Machine-learning estimates, not calculations

Formula; Theory; Remark; Work of separation [J/m²]
ScVO4(101) covered by Zr5Al3C(10-10); estimated r²SCAN+rVV10; this method failed a lab check: work of separation; 1.86
Pd5B2(100) covered by HfH2(112); estimated r²SCAN+rVV10; -; 3.64